Estimates, from a fitted model

Columns: ML-estimated shear modulus [gigapascals]; ML-estimated bulk modulus [GPa]; ML-estimated thermal conductivity [W/(m K)]
CsZnInSe3 is 12.1 22 0.8
Co0.9Mg0.1O is 68 170 6.1
GdTa2 (space group Fd-3m) is 41.3 110 11
HfC0.7252Sn0.2417 is 121 200 33
Al3N is 66 100 23
NaInH4O4 is 23.9 43 3.3
ZnSb4 is 23.9 43 2.3
Al0.8Co6.28Te0.04W0.88 is 100 210 19
CoGe2 is 68 140 33
Yb4Ni5Pt2 is 45.3 130 16
Tb0.03Ti2.97Al1.1C1.8 is 122 160 32
CrIrPt is 153 260 37
Hf4RuC3 is 136 230 20
Mn0.976Fe0.011Sr0.003Mg0.001CO3 is 47.2 110 4.5
LaGa2Ge2 is 34.4 74 24
Zr3AlOF is 73 150 4.1